| Crystal | Method | Remark | Work of separation W<sub>sep</sub> [J/m^2] |
|---|---|---|---|
| bilayer of MgPTe<sub>3</sub> | ML-r2SCAN+rVV10 | this method failed a lab check | 0.247 |
| bilayer of MnSb<sub>2</sub>F<sub>12</sub> | ML-r2SCAN+rVV10 | this method failed a lab check | 0.279 |
| bilayer of VOF<sub>3</sub> | ML-r2SCAN+rVV10 | this method failed a lab check | 0.230 |
| bilayer of NbTe<sub>2</sub>Br<sub>2</sub> | ML-r2SCAN+rVV10 | this method failed a lab check | 0.239 |
| bilayer of Bi<sub>4</sub>Te<sub>3</sub>Se<sub>3</sub> | ML-r2SCAN+rVV10 | this method failed a lab check | 0.292 |
| bilayer of Nb<sub>2</sub>CuS<sub>4</sub> | ML-r2SCAN+rVV10 | this method failed a lab check | 0.404 |
| bilayer of Ta<sub>3</sub>ISe<sub>8</sub> | ML-r2SCAN+rVV10 | this method failed a lab check | 0.311 |
| bilayer CaHBr | ML-r2SCAN+rVV10 | this method failed a lab check | 0.278 |
| bilayer Nb2PtS6 | ML-r2SCAN+rVV10 | this method failed a lab check | 0.352 |
| bilayer of Th<sub>2</sub>PTe<sub>2</sub> | ML-r2SCAN+rVV10 | this method failed a lab check | 0.273 |
| bilayer CrPS4 | ML-r2SCAN+rVV10 | this method failed a lab check | 0.254 |
| bilayer of TaFeTe<sub>4</sub> | ML-r2SCAN+rVV10 | this method failed a lab check | 0.360 |
| bilayer PbBi2Te4 | ML-r2SCAN+rVV10 | this method failed a lab check | 0.307 |
| bilayer of NaHfPO<sub>3</sub>F(OH) | ML-r2SCAN+rVV10 | this method failed a lab check | 0.535 |
| bilayer of Cr<sub>2</sub>Te<sub>5</sub> | ML-r2SCAN+rVV10 | this method failed a lab check | 0.463 |
| bilayer of ZnGa<sub>2</sub>S<sub>4</sub> | ML-r2SCAN+rVV10 | this method failed a lab check | 0.383 |